Surrogate-model predictions

Calculations on interstitial I atoms in the -1 charge state in Al2O3 (space group R-3c) (corundum) with ML-estimated r2SCAN yield a migration enthalpy of 1.62 eV.